Machine-learning estimates, not calculations

orthorhombic Ru₄Si₃(001)/monoclinic Cu₂SiSe₃(010) interface | ML-r²SCAN+rVV10 (remark: this method failed a lab check: work of separation) | W_sep: 2.4 J m⁻²
R-3m NaYS2(0001) on Fm-3m Tl2PtCl6(111) | ML-r²SCAN+rVV10 | W_sep: 0.5 J m⁻²
hexagonal Hf₂S(0001)/fcc Au(110) interface | ML-r²SCAN+rVV10 | W_sep: 4.1 J m⁻²
trigonal Ni₂In₃(101̄0)/tetragonal GeO₂(101) interface | ML-r²SCAN+rVV10 (remark: this method failed a lab check: work of separation) | W_sep: 1.5 J m⁻²
Pm-3n Mo3Si(100) on R-3m HgIn(01-12) | ML-r²SCAN+rVV10 | W_sep: 2.4 J m⁻²
orthorhombic PtF₄(010)/hexagonal WS₂(0001) interface | ML-r²SCAN+rVV10 | W_sep: 0.5 J m⁻²
R-3m NaInS2(10-14) on R-3m NaYS2(10-14) | ML-r²SCAN+rVV10 | W_sep: 1.1 J m⁻²
P-3m1 SnSe2(0001) on P-1 HfZrO4(101) [baddeleyite (-101)] | ML-r²SCAN+rVV10 | W_sep: 0.4 J m⁻²
β′-TaRu(111)/C15 LuIr₂(100) interface | ML-r²SCAN+rVV10 | W_sep: 5.2 J m⁻²
orthorhombic YAlO₃(001)/cubic Cs₂TeCl₆(110) interface | ML-r²SCAN+rVV10 | W_sep: 0.5 J m⁻²
monoclinic Ta₂Te₃(201̄)/bcc K(100) interface | ML-r²SCAN+rVV10 | W_sep: 0.8 J m⁻²
cubic HoTl(110)/tetragonal CoGa₃(100) interface | ML-r²SCAN+rVV10 | W_sep: 2.3 J m⁻²
cubic SrTl(100)/hexagonal NbSi₂(101̄0) interface | ML-r²SCAN+rVV10 | W_sep: 2.1 J m⁻²
P2/c ZnWO4(110) on I4/mmm Bi2O2Te(101) | ML-r²SCAN+rVV10 | W_sep: 0.8 J m⁻²
A15 Cr₃Si(100)/MAX-phase Ti₂GaN(0001) interface | ML-r²SCAN+rVV10 | W_sep: 5 J m⁻²
Pd(111)/MgF₂(100) interface | ML-r²SCAN+rVV10 (remark: this method failed a lab check: a work of adhesion's change between two substrates) | W_sep: 0.5 J m⁻²
hcp Lu(101̄1)/orthorhombic MgSiN₂(010) interface | ML-r²SCAN+rVV10 (remark: this method failed a lab check: work of separation) | W_sep: 2.6 J m⁻²
TiSi₂(001) [Fddd]/tetragonal PrOI(001) interface | ML-r²SCAN+rVV10 (remark: this method failed a lab check: work of separation) | W_sep: 0.3 J m⁻²
Ca(001)/VB(111) interface | ML-r²SCAN+rVV10 (remark: this method has passed no lab check, and failed one on pairs that react) | W_sep: 2.2 J m⁻²
cubic Sc₃InN(110)/tetragonal Ta₃B₂(110) interface | ML-r²SCAN+rVV10 | W_sep: 3.2 J m⁻²
L12 NbRh₃(100)/orthorhombic MoO₃(100) interface | ML-r²SCAN+rVV10 (remark: this method failed a lab check: work of separation) | W_sep: 2.2 J m⁻²
cubic MgPd(100)/hexagonal C(0001) interface | ML-r²SCAN+rVV10 | W_sep: 0.7 J m⁻²
Fm-3m DyH2(111) on Pm-3m TbHg(110) | ML-r²SCAN+rVV10 | W_sep: 1.6 J m⁻²
tetragonal TiH₂(101)/tetragonal ZnF₂(100) interface | ML-r²SCAN+rVV10 (remark: this method failed a lab check: work of separation) | W_sep: 1.2 J m⁻²